ML estimates for possibly hypothetical materials.

Formula	Space group	Case	Theory	Result
(0001) Sr2Ca2In2N surface	P-3m1, No. 164	-	an ML model of the study of adsorption in HSE06+D4 (starting from r2SCAN's structures)	N adsorption energy (HSE06+D4) -0.24 eV
YPt2Zn3	P6/mmm	(11-20) surface	ML-RPBE	adsorption energy of atomic nitrogen at the GGA-RPBE level -0.38 eV
(0001) AlGa7Ru24 surface	P63/mmc, No. 194	-	an ML model of the study of adsorption in HSE06 (starting from r2SCAN's structures)	E_ads(H) from HSE06 -0.67 eV
(010) Y6PtTe5 surface	C2/m, No. 12	-	ML-RPBE	adsorption energy of OOH calculated with the RPBE functional 1.80 eV
(110) Re3Zn4 surface	I4/mmm, No. 139	-	ML-DFT-r2SCAN	r2SCAN-calculated sulfur adsorption energy ΔE_S -2.23 eV
(111) Cs2Hf2AlIn2W4 surface	I4/mmm, No. 139	-	an ML model of the study of adsorption in HSE06 (starting from r2SCAN's structures)	E_ads(H) from HSE06 -0.70 eV
(0001) Sc2Mo3Hg2Be4 surface	P63/mmc, No. 194	-	ML-DFT-r2SCAN	E_ads of OOH (r2SCAN) 2.48 eV
AgGa2	Cmmm	(010) surface	an ML model of the study of adsorption in HSE06+D4 (starting from r2SCAN+rVV10's structures)	energy of adsorption of CO from the D4-corrected HSE06 hybrid functional -0.21 eV
(010) Zn5Ge surface	Cmmm, No. 65	-	ML-RPBE	adsorption energy of atomic nitrogen at the GGA-RPBE level 1.21 eV
(311) Hf2LaGe2 surface	Cmmm, No. 65	-	an ML model of the study of adsorption in HSE06+D4 (starting from r2SCAN's structures)	H adsorption energy (HSE06+D4) -1.30 eV
(110) Ru2CrAl surface	Fm-3m, No. 225	-	ML-DFT-r2SCAN	r2SCAN-calculated hydrogen adsorption energy ΔE_H -0.84 eV
(102) Mg4Pd3In surface	P4/mmm, No. 123	-	ML-RPBE	adsorption energy of atomic hydrogen at the GGA-RPBE level -0.18 eV
(010) PdNbO4 surface	Cmmm, No. 65	-	ML-RPBE	adsorption energy of atomic oxygen at the GGA-RPBE level 3.18 eV
(10-11) SmIr3B2 surface	P6/mmm, No. 191	-	ML-RPBE	adsorption energy of atomic nitrogen at the GGA-RPBE level -0.54 eV
(110) CoPtPb surface	F-43m, No. 216	-	ML-DFT-r2SCAN	r2SCAN-calculated oxygen adsorption energy ΔE_O 0.48 eV
(130) ScLa2Si surface	Cmcm, No. 63	-	an ML model of the study of adsorption in HSE06 (starting from r2SCAN's structures)	CO adsorption energy (HSE06) -3.08 eV
HfWSe4Cl2	C2	(20-3) surface	an ML model of the study of adsorption in HSE06+D4 (starting from r2SCAN+rVV10's structures)	energy of adsorption of CO from the D4-corrected HSE06 hybrid functional -0.57 eV
(111) V7Ag surface	P4/mmm, No. 123	-	ML-DFT-r2SCAN	r2SCAN-calculated chlorine adsorption energy ΔE_Cl -2.72 eV
(111) SnO2 surface	Pbcn, No. 60	-	ML-DFT-r2SCAN	r2SCAN-calculated hydrogen adsorption energy ΔE_H -0.91 eV
(110) La2Al2In surface	Pbam, No. 55	-	an ML model of the study of adsorption in HSE06+D4 (starting from r2SCAN+rVV10's structures)	O adsorption energy (HSE06+D4) -2.55 eV
MnPbO3	R-3	(11-20) surface	an ML model of the study of adsorption in HSE06+D4 (starting from r2SCAN's structures)	energy of adsorption of H2O from the D4-corrected HSE06 hybrid functional -0.89 eV
(0001) MoIr7 surface	P-6m2, No. 187	-	an ML model of the study of adsorption in HSE06+D4 (starting from r2SCAN's structures)	S adsorption energy (HSE06+D4) -2.69 eV
(041) Zr9Te2 surface	Pbam, No. 55	-	ML-BEEF-vdW, on RPBE's structures	adsorption energy ΔE_O calculated with the BEEF-vdW functional -3.41 eV
Y2Hf2C3	C2/m	(31-1) surface	ML-RPBE	adsorption energy of atomic oxygen at the GGA-RPBE level -2.87 eV